Approximate values from a learned model for known or invented materials (not first-principles results).

When an amorphous SiO2/HfO2 gate stack with 75% In–25% Eu oxide dipole layer is calculated with ML-DFT-r2SCAN (remark: a learned potential made the glass; this method failed a lab check; the HfO2 is largely crystalline), the threshold voltage shift is -0.22 V.

When Ag(001) on top of LaPO4(010) is calculated with ML-r2SCAN+rVV10 with HSE06 band edges, the ΦBn is 3.4 eV.